ML estimates

We ran ML-r2SCAN meta-GGA on CdMg on amorphous Al2O3 (remark: a learned potential made the glass) and found that its W_sep (unrelaxed) is 1.4 J/m².
When Si0.7Al0.19Na0.11O1.74 glass is calculated with ML-r²SCAN+rVV10 (remark: a learned potential made the glass), the formation energy per atom is -3.0 eV per atom.
When Ga4Fe4Pt (I4/mmm) is calculated with ML-r2SCAN meta-GGA, the plasma frequency is 4.9 eV.
We ran ML-r2SCAN meta-GGA on NF3·3HF (R-3, No. 148) and found that its ε∞ is 1.9.